Estimated by a model fitted to DFT

formula  method  remark  work of separation [J/m²]
CuAl2(211) (I4/mcm) on an Ir(111) (Fm-3m) substrate  estimated r²SCAN+rVV10  -  4.69
Fe3Si(111) (Fm-3m) on a TiSe2(0001) (P-3m1) substrate  estimated r²SCAN+rVV10  -  1.61
P-3m1 Ni2In3(01-11) on P42/mnm MgSb2O6(100)  estimated r²SCAN+rVV10  this method failed a lab check: work of separation  1.27
CoGa(110) (Pm-3m) on a Zr5Al3C(10-10) (P63/mcm) substrate  estimated r²SCAN+rVV10  -  3.49
Ir2P(100) (Fm-3m) on a RuAl(110) (Pm-3m) substrate  estimated r²SCAN+rVV10  -  5.04
NiSb2(010) (Pnnm) on a LiBr(100) (Fm-3m) substrate  estimated r²SCAN+rVV10  this method failed a lab check: work of separation  0.22
Fm-3m Au(111) on R-3m BaTiF6(01-12)  estimated r²SCAN+rVV10  this method failed a lab check: work of separation  0.32
MgPd(100) (Pm-3m) on a NbRuSb(100) (F-43m) substrate  estimated r²SCAN+rVV10  this method failed a lab check: work of separation  2.7
Fm-3m Na2Te(110) on Fm-3m KI(110)  estimated r²SCAN+rVV10  -  0.46
P42/mnm IrO2(100) on Pm-3m KMgF3(110)  estimated r²SCAN+rVV10  this method failed a lab check: work of separation  1.78
Mg2Sn(111) (Fm-3m) on a Cu2CdGeSe4(001) (I-42m) substrate  estimated r²SCAN+rVV10  -  0.75
Pd3Sn(111) (Pm-3m) on an Al4C3(0001) (R-3m) substrate  estimated r²SCAN+rVV10  this method failed a lab check: work of separation  1.58
Ir4Si5(001) (P21/m) on a Pd2B(110) (Pnnm) substrate  estimated r²SCAN+rVV10  -  2.92
CaMg2Sb2(0001) (P-3m1) on a Li2PdO2(001) (Immm) substrate  estimated r²SCAN+rVV10  -  0.82
TaO2(110) (P42/mnm) on a Ti2Se(010) (Pnnm) substrate  estimated r²SCAN+rVV10  -  2.09
VN(100) (Fm-3m) on a BaWO4(001) (I41/a) substrate  estimated r²SCAN+rVV10  this method failed a lab check: work of separation  0.66
Na(100) (Im-3m) on a V3B2(201) (P4/mbm) substrate  estimated r²SCAN+rVV10  -  1.24
Ta2O5(100) (C2/c) on a RbTbS2(10-14) (R-3m) substrate  estimated r²SCAN+rVV10  -  0.65
BaBr2(100) (Pnma) on a Mg2V2O7(010) (P-1) substrate  estimated r²SCAN+rVV10  -  0.7
TaN(10-10) (P-6m2) on a Mo3B2(100) (P4/mbm) substrate  estimated r²SCAN+rVV10  -  2.79
interface between Co(0001) and rhombohedral trifluoride-structured AlF3(10−10)  estimated r²SCAN+rVV10  this method failed a lab check: a work of adhesion's change between two substrates  0.72
Hf3Ge2(110) (P4/mbm) on a MoO2(101) (P42/mnm) substrate  estimated r²SCAN+rVV10  -  3.68
Fm-3m CoSi2(110) on Fm-3m CaS(100)  estimated r²SCAN+rVV10  this method failed a lab check: work of separation  0.68
LiPd(10-11) (P-6m2) on a PdTe(0001) (P63/mmc) substrate  estimated r²SCAN+rVV10  -  2.29
WC(10-10) (P-6m2) on a Co2FeSi(111) (Fm-3m) substrate  estimated r²SCAN+rVV10  -  5
Hf(0001) (P63/mmc) on a SrTiO3(100) (Pm-3m) substrate  estimated r²SCAN+rVV10  this method failed a lab check: work of separation  2.97
Mo5Ge3(100) (I4/mcm) on a Ta2Se(001) (P4/nmm) substrate  estimated r²SCAN+rVV10  -  1.07
Fd-3m Si(100) on Pa-3 RuS2(100)  estimated r²SCAN+rVV10  -  1.83
PtCoO2(0001) (R-3m) on a PtAs2(100) (Pa-3) substrate  estimated r²SCAN+rVV10  this method failed a lab check: work of separation  4.04
SrF2(110) (Fm-3m) on a CuAlS2(101) (I-42d) substrate  estimated r²SCAN+rVV10  -  0.84
HfMo2(111) (Fd-3m) on a Cd(10-10) (P63/mmc) substrate  estimated r²SCAN+rVV10  -  3.32
NbIr3(100) (Pm-3m) on a SrGa4(112) (I4/mmm) substrate  estimated r²SCAN+rVV10  -  3.98